Machine-learning estimates, not calculations

| Crystal | Theory | Remark | Work of separation [J/m2] |
|---|---|---|---|
| bcc Nb(110)/cubic DyH2(111) | estimated r²SCAN+rVV10 | - | 2.3 |
| P63/mmc Dy(10-10) on I4/mmm Gd2BiO2(001) | estimated r²SCAN+rVV10 | - | 2.6 |
| tetragonal YB4(100)/rhombohedral KYS2(0001) | estimated r²SCAN+rVV10 | this method failed a lab check: work of separation | 1.1 |
| Fm-3m PbTe(100) on R-3m BaTiF6(10-10) | estimated r²SCAN+rVV10 | - | 0.2 |
| Cu3Au-type PaIr3(100)/cubic CoSi2(110) | estimated r²SCAN+rVV10 | - | 4.7 |
| cubic Mo3Ga(111)/hexagonal CaAgAs(0001) | estimated r²SCAN+rVV10 | this method failed a lab check: work of separation | 1.9 |
| α-MoGe2(001)/cubic ZrMo2(111) | estimated r²SCAN+rVV10 | - | 4.2 |
| tetragonal MnAl(001)/cubic Ag3PO4(100) | estimated r²SCAN+rVV10 | this method failed a lab check: work of separation | 2.8 |
| R-3m Ti8C5(0001) on Ibam SiS2(100) | estimated r²SCAN+rVV10 | this method failed a lab check: work of separation | 2.5 |
| tetragonal BaNb4O6(001)/A15 Nb3Au(100) | estimated r²SCAN+rVV10 | - | 2.1 |
| NaTl-type LiGa(100)/rhombohedral RbLaS2(10-14) | estimated r²SCAN+rVV10 | this method failed a lab check: work of separation | 0.8 |
| Ni2Si(101) (Co2Si type)/Sc(0001) interface | estimated r²SCAN+rVV10 | this method has passed no lab check, and failed one on pairs that react | 4 |